Surrogate-model predictions

Pm-3m Sc3InN(110) on Pnnm PtO2(110) by ML-estimated r2SCAN+rVV10 (remark: this method failed a lab check: work of separation) => work of separation 4.79 J/m²
P6/mmm ScB2(0001) on Fd-3m ScNi2(111) by ML-estimated r2SCAN+rVV10 => work of separation 5.35 J/m²
cubic LaTe (100)/cubic BaNbO3 (100) by ML-estimated r2SCAN+rVV10 => work of separation 1.17 J/m²
Fm-3m NiSi2(110) on Fm-3m InTe(110) by ML-estimated r2SCAN+rVV10 => work of separation 0.94 J/m²
L12 NbIr3 (111)/cubic RuAl (100) by ML-estimated r2SCAN+rVV10 => work of separation 5.17 J/m²
orthorhombic ZrGe2 (010)/orthorhombic K2Se3 (010) by ML-estimated r2SCAN+rVV10 (remark: this method failed a lab check: work of separation) => work of separation 1.89 J/m²
L12 ScRh3 (110)/α-Ga (001) by ML-estimated r2SCAN+rVV10 => work of separation 4.15 J/m²
Pm-3m CoAl(110) on Pm-3m BaMoO3(100) by ML-estimated r2SCAN+rVV10 => work of separation 2.53 J/m²
monoclinic Nb6C5 (110)/orthorhombic Ag2BaSnSe4 (010) by ML-estimated r2SCAN+rVV10 (remark: this method failed a lab check: work of separation) => work of separation 2.12 J/m²
Al (111)/Ti2N (111) by ML-estimated r2SCAN+rVV10 (remark: this method has passed no lab check, and failed one on pairs that react) => work of separation 2.43 J/m²
P-31m PbSb2O6(10-11) on P-1 HfZrO4(101) [baddeleyite (-101)] by ML-estimated r2SCAN+rVV10 => work of separation 1.99 J/m²
orthorhombic PdSi (101)/CsCl-type NdHg (110) by ML-estimated r2SCAN+rVV10 => work of separation 2.29 J/m²
Cmcm ZrSi2(001) on F-43m BeSe(110) by ML-estimated r2SCAN+rVV10 (remark: this method failed a lab check: work of separation) => work of separation 0.62 J/m²
rhombohedral Sr2NI (10-14)/trigonal Te (10-10) by ML-estimated r2SCAN+rVV10 => work of separation 0.59 J/m²
Fm-3m YSe(100) on Pmc21 ScAlN2(010) [wurtzite (10-10)] by ML-estimated r2SCAN+rVV10 (remark: this method failed a lab check: work of separation) => work of separation 1.42 J/m²
Ce (111)/N-ended Ta2N (0001) by ML-estimated r2SCAN+rVV10 (remark: this method has passed no lab check, and failed one on pairs that react) => work of separation 3.49 J/m²
hexagonal Zr5Ge3 (0001)/fcc Rh (100) by ML-estimated r2SCAN+rVV10 => work of separation 4.48 J/m²
La(111) on NaTaO3(120) (orthorhombic perovskite structure) by ML-estimated r2SCAN+rVV10 (remark: this method failed a lab check: a work of adhesion's change between two substrates) => work of separation 1.71 J/m²
cubic Pd3Sn (111)/fcc Co (111) by ML-estimated r2SCAN+rVV10 => work of separation 3.18 J/m²
rock-salt PaN (111)/SnSe (010) [Cmcm] by ML-estimated r2SCAN+rVV10 (remark: this method failed a lab check: work of separation) => work of separation 2.39 J/m²
hexagonal TaB2 (10-12)/tetragonal W2B (101) by ML-estimated r2SCAN+rVV10 => work of separation 4.31 J/m²
bcc Cs (111)/cubic TiRu (110) by ML-estimated r2SCAN+rVV10 => work of separation 0.98 J/m²
orthorhombic HfTe5 (010)/tetragonal HfSiS (001) by ML-estimated r2SCAN+rVV10 => work of separation 0.25 J/m²
Pm-3n Nb3Ge(100) on I4/mmm In(110) by ML-estimated r2SCAN+rVV10 => work of separation 2.71 J/m²